Machine-learning estimates, not calculations

1. alpha-quartz SiO2 in P3221, N substituting for O in the first coordination shell of an interstitial Be atom: ML-estimated HSE06 complex binding energy for total charge +1 4.05 eV
2. 3C-SiC, Bi at a site normally held by Si next to H at an interstitial site: surrogate HSE06 binding energy with the Fermi level at the conduction band's bottom 0.75 eV
3. 2H-WSe2, Al on the W sublattice paired with an extra C atom between lattice sites at nearest-neighbour distance: ML-predicted HSE06 binding energy (positive if they attract) (between neutral defects) 3.5 eV
4. zinc-blende GaAs, complex of a single Li atom replacing Ga and substitutional F on the As site at nearest-neighbour separation: ML-predicted HSE06 binding energy (Fermi level at the valence band's top) 1.97 eV
5. monoclinic ZrO2 in P21/c, 1NN complex of interstitial Fe with the Si_Zr substitutional defect: surrogate HSE06 (remark: shallow levels aren't counted) transition level above valence band (0/-1) 4.69 eV
6. c-In2O3, nearest-neighbor pair of a potassium atom occupying an indium site and aluminum at an indium site: ML-estimated HSE06 (remark: shallow levels aren't counted) CBM-referenced depth of ε(+2/+1) 2.35 eV
7. diamond cubic Si, P substitutional neighboring the vanadium interstitial: estimated hybrid DFT (HSE06) (remark: shallow levels aren't counted) (2+/1+) level relative to the valence band maximum 0.49 eV
8. corundum (Al2O3), Sn on Al's site next to interstitial N: estimated HSE06 (remark: shallow levels aren't counted) 0/-2 level, VBM-referenced 6.23 eV
9. baddeleyite-type HfO2, Li at a site normally held by Hf directly beside one Ta atom in place of a host Hf atom: ML-HSE06 binding energy (attraction positive) for Li_Hf(-3) + Ta_Hf(+1) → Li_Hf–Ta_Hf(-2) 0.94 eV
10. rhombohedral LaAlO3 in R-3c, Na on La's site next to Sn on Al's site: surrogate HSE06 (remark: shallow levels aren't counted) transition level above valence band (0/-1) 0.37 eV
11. molybdenite (MoS2) in P63/mmc, Ag_Mo-Sr_Mo pair: ML-predicted HSE06 (remark: shallow levels aren't counted) -2/-3 thermodynamic level (from VBM) 1.29 eV
12. MgO in Fm-3m, Be on Mg's site next to N on O's site: surrogate HSE06 binding energy (positive if they attract) (Be_Mg(+1) + N_O(+3) → Be_Mg–N_O(+4)) 2.46 eV
13. h-BN in P63/mmc, Cl interstitial next to Mo at a site normally held by B: ML-HSE06 association energy for Mo_B(+1) + Cl_i(+1) → Mo_B–Cl_i(+2) 0.14 eV
14. quartz-type GeO2, La_Ge-Na_Ge complex: ML-HSE06 neutral binding energy 2.72 eV
15. Ge, complex of a substitutional In impurity and a substitutional vanadium impurity: ML-predicted HSE06 pairing energy for (In_Ge–vanadium_Ge)^{0} formed from In_Ge^{-} + vanadium_Ge^{+} (isolated defects minus complex) 0.65 eV
16. Ga2O3, +1 state of interstitially diffusing Sb, β-phase: ML-estimated r2SCAN diffusion barrier 0.55 eV
17. rutile TiO2, B on Ti's site next to Be on Ti's site: estimated HSE06 binding energy of the pair in charge state -1 0.64 eV
18. zinc-blende AlAs in F-43m, nearest-neighbour pair of Si at a site normally held by Al and F substituting for As: ML-HSE06 E_B (neutral) 1.24 eV
19. HfZrO4 in Pc, V_Zr-V_Zr pair, an ordered alloy: surrogate HSE06 binding energy (positive if they attract) (v_Zr(-1) + v_Zr(-1) → v_Zr–v_Zr(-2)) 1.42 eV
20. diamond (C), W substituting for C and one N atom in place of a host C atom on neighbouring sites: ML-predicted HSE06 energy lowering upon pairing, N_C(0) + W_C(+1) → N_C–W_C(+1) 3.44 eV
21. wurtzite AlN, Ti_Al-Li_i pair: ML-estimated HSE06 binding energy for E_F pinned at the valence band's top -0.47 eV
22. wurtzite GaN, As on N's site next to N on Ga's site: ML-predicted HSE06 association energy for As_N(0) + N_Ga(+2) → As_N–N_Ga(+2) 1.95 eV
23. rutile SnO2, complex of boron in place of one tin atom and niobium replacing a tin atom: ML-HSE06 (remark: shallow levels aren't counted) +2/+1 transition level relative to the CBM (downward) 2.63 eV
24. zinc-blende SiGe, F-on-Ge substitution with N on the Ge sublattice as its nearest neighbour, an ordered alloy: ML-estimated HSE06 binding energy of the -2 complex 1.01 eV